Properties predicted by machine learning for known or invented materials (not first-principles results)

| formula | symmetry | functional | free-carrier plasma frequency [eV] |
|---|---|---|---|
| BaSc2Bi2 | I4/mmm | ML-r2SCAN+rVV10 | 1.92 |
| Mn2Fe4Co3Sn3Ir18 | No. 119 | ML-DFT-r2SCAN | 2.65 |
| Nd3ScAl8Ni3Au2 | No. 139 | ML-DFT-r2SCAN | 3.49 |
| Rb4KCd3F12 | Im-3m | ML-DFT-r2SCAN | 1.02 |
| La2Ni3PtTe4 | No. 115 | ML-DFT-r2SCAN | 2.94 |
| RbCr3F9 | No. 191 | ML-r2SCAN+U+rVV10 | 1.84 |
| Ti3NiIrAuAl3 | P-6 | ML-DFT-r2SCAN | 2.07 |
| HgZnSb2 | P21/c | ML-DFT-r2SCAN | 1.37 |
| PdAl6Mn6 | Immm | ML-DFT-r2SCAN | 2.40 |
| Y2Zn2Sn | No. 65 | ML-DFT-r2SCAN | 4.13 |
| Zr2TcAl | No. 123 | ML-DFT-r2SCAN | 3.20 |
| Er3Zn4Cu7Hg3Ir | No. 2 | ML-DFT-r2SCAN | 3.96 |
| Pu2Ni4BPt4F | No. 186 | ML-DFT-r2SCAN | 1.72 |
| Mg2VCo5B2 | P4/mbm | ML-DFT-r2SCAN | 2.30 |
| MnNiTe3 | No. 148 | ML-r2SCAN+rVV10 | 2.77 |
| HfNiPt3 | No. 15 | ML-DFT-r2SCAN | 3.27 |